Estimates, from a fitted model

Columns: ML-estimated bulk modulus K [gigapascals]; ML-estimated volume per atom [Å³/atom]; ML-estimated modulus of rigidity [GPa]
NbSb: 132 21 70
Mo₀.₄₉W₀.₅₁C [P6̄m2]: 385 10.3 280
AgAsO₄Sn₂: 52 16.1 26
Br₆SnTl₄: 18.3 33 7.9
IrO₄P: 107 11.6 61
CrSnCo2: 179 13.4 73
Ba4Hf3F20: 52 14.7 25
FeMn₂Si₄: 169 12.2 120